Q: What does ML-DFT-r2SCAN give for TlTmS2 (space group R-3m)?
A: The directionally averaged lattice thermal conductivity κl at 300 K for a monoisotopic composition (Peierls–Boltzmann equation, r2SCAN) is 1.91 W/m-K.

Q: What does ML-DFT-r2SCAN give for In₆SbTe₇Se₅ (space group P1̄) (at 300 K)?
A: The phonon thermal conductivity of the isotopically pure crystal is 0.64 W/m-K.

Task: estimate the ML-DFT-r2SCAN result for HfZrTi₄N₈ (space group F4̄3m) (temperature: 300).
Answer: directionally averaged lattice thermal conductivity κl at 300 K for a monoisotopic composition (Peierls–Boltzmann equation, r2SCAN) 5.4 W/m-K

Task: estimate the ML-r²SCAN+rVV10 result for InScS₃ (space group Cmc2₁) (at 300 K).
Answer: phonon thermal conductivity of the isotopically pure crystal 5.3 W/m-K

Q: What does ML-DFT-r2SCAN give for Ba2B33H2C6N35 (space group I23) (at 300 K)?
A: The phonon thermal conductivity of the isotopically pure crystal is 22.4 W/m-K.

Task: estimate the ML-r²SCAN+rVV10 result for Mg3ZnSe4 (space group P-43m) (at 300 K).
Answer: phonon thermal conductivity of the isotopically pure crystal 16.1 W/m-K

Q: What does ML-DFT-r2SCAN give for Ga₄Ti₃O₁₂ (space group C2/m) (temperature: 300)?
A: The directionally averaged lattice thermal conductivity κl at 300 K for a monoisotopic composition (Peierls–Boltzmann equation, r2SCAN) is 5.5 W/m-K.

Q: What does ML-DFT-r2SCAN give for La₂Mn₂O₃Se₂ (space group I4/mmm) (at 300 K)?
A: The phonon thermal conductivity of the isotopically pure crystal is 2.58 W/m-K.

Task: estimate the ML-r²SCAN+rVV10 result for Rb₃YS₃ (space group P2₁/c) (at 300 K).
Answer: phonon thermal conductivity of the isotopically pure crystal 0.50 W/m-K

Task: estimate the ML-r²SCAN+U result for SrCr2F6 (space group C2/m) (at 300 K).
Answer: phonon thermal conductivity of the isotopically pure crystal 1.93 W/m-K

Q: What does ML-DFT-r2SCAN give for Y3LaO6 (space group R-3)?
A: The directionally averaged lattice thermal conductivity κl at 300 K for a monoisotopic composition (Peierls–Boltzmann equation, r2SCAN) is 7.4 W/m-K.

Task: estimate the ML-DFT-r2SCAN result for KTaO₂ (space group P6₃/mmc).
Answer: directionally averaged lattice thermal conductivity κl at 300 K for a monoisotopic composition (Peierls–Boltzmann equation, r2SCAN) 37 W/m-K

Q: What does ML-DFT-r2SCAN give for zinc thioaluminate (space group P2₁) (at 300 K)?
A: The phonon thermal conductivity of the isotopically pure crystal is 9.4 W/m-K.

Task: estimate the ML-DFT-r2SCAN result for GeSn₄O₁₀ (space group P4₂/mnm) (temperature: 300).
Answer: directionally averaged lattice thermal conductivity κl at 300 K for a monoisotopic composition (Peierls–Boltzmann equation, r2SCAN) 24.7 W/m-K

Task: estimate the ML-DFT-r2SCAN result for PbTi2O6 (space group C2/m).
Answer: directionally averaged lattice thermal conductivity κl at 300 K for a monoisotopic composition (Peierls–Boltzmann equation, r2SCAN) 6.0 W/m-K

Q: What does ML-DFT-r2SCAN give for Ba₃AlSi₃WN₉ (space group P1) (temperature: 300)?
A: The directionally averaged lattice thermal conductivity κl at 300 K for a monoisotopic composition (Peierls–Boltzmann equation, r2SCAN) is 7.2 W/m-K.

Q: What does ML-r²SCAN+rVV10 give for AsSe₂O₅ (space group C2/c) (at 300 K)?
A: The phonon thermal conductivity of the isotopically pure crystal is 1.63 W/m-K.

Q: What does ML-r²SCAN+rVV10 give for Li2In2SiS6 (space group Cc)?
A: The directionally averaged lattice thermal conductivity κl at 300 K for a monoisotopic composition (Peierls–Boltzmann equation, r2SCAN) is 2.11 W/m-K.

Task: estimate the ML-DFT-r2SCAN result for Sr₃Y₂Ge₃P₈ (space group P222) (temperature: 300).
Answer: directionally averaged lattice thermal conductivity κl at 300 K for a monoisotopic composition (Peierls–Boltzmann equation, r2SCAN) 2.06 W/m-K

Task: estimate the ML-DFT-r2SCAN result for LiMgSb (space group F-43m) (temperature: 300).
Answer: directionally averaged lattice thermal conductivity κl at 300 K for a monoisotopic composition (Peierls–Boltzmann equation, r2SCAN) 10.6 W/m-K

Task: estimate the ML-DFT-r2SCAN result for Ca3GeO5 (space group P63mc).
Answer: directionally averaged lattice thermal conductivity κl at 300 K for a monoisotopic composition (Peierls–Boltzmann equation, r2SCAN) 4.1 W/m-K

Q: What does ML-r²SCAN+rVV10 give for Ca₁₈InSiS₁₆ (space group C2/m) (at 300 K)?
A: The phonon thermal conductivity of the isotopically pure crystal is 6.4 W/m-K.

Task: estimate the ML-DFT-r2SCAN result for ZnFe₂(SeO₃)₄ (space group Pc) (at 300 K).
Answer: phonon thermal conductivity of the isotopically pure crystal 2.31 W/m-K

Task: estimate the ML-DFT-r2SCAN result for dicalcium silicate (space group Pc) (at 300 K).
Answer: phonon thermal conductivity of the isotopically pure crystal 2.25 W/m-K

Q: What does ML-DFT-r2SCAN give for calcium metatantalate (space group Pbcn)?
A: The directionally averaged lattice thermal conductivity κl at 300 K for a monoisotopic composition (Peierls–Boltzmann equation, r2SCAN) is 4.6 W/m-K.

Task: estimate the ML-DFT-r2SCAN result for MgHg₂BeTe₄ (space group I4̄2m).
Answer: directionally averaged lattice thermal conductivity κl at 300 K for a monoisotopic composition (Peierls–Boltzmann equation, r2SCAN) 1.24 W/m-K

Q: What does ML-r²SCAN+rVV10 give for MgCdS₂ (space group Pmn2₁)?
A: The directionally averaged lattice thermal conductivity κl at 300 K for a monoisotopic composition (Peierls–Boltzmann equation, r2SCAN) is 7.9 W/m-K.

Task: estimate the ML-DFT-r2SCAN result for SrCaZn4Te3Se3 (space group Cc) (at 300 K).
Answer: phonon thermal conductivity of the isotopically pure crystal 1.03 W/m-K

Q: What does ML-DFT-r2SCAN give for AgAlSi₂O₆ (space group P1) (temperature: 300)?
A: The directionally averaged lattice thermal conductivity κl at 300 K for a monoisotopic composition (Peierls–Boltzmann equation, r2SCAN) is 1.88 W/m-K.

Task: estimate the ML-DFT-r2SCAN result for La2ZnWO6 (space group P21/c) (at 300 K).
Answer: phonon thermal conductivity of the isotopically pure crystal 3.11 W/m-K

Q: What does ML-DFT-r2SCAN give for Ba₄O₃Cl₂ (space group C2/m) (at 300 K)?
A: The phonon thermal conductivity of the isotopically pure crystal is 1.94 W/m-K.

Task: estimate the ML-DFT-r2SCAN result for PbO (space group P63/mmc) (at 300 K).
Answer: phonon thermal conductivity of the isotopically pure crystal 5.6 W/m-K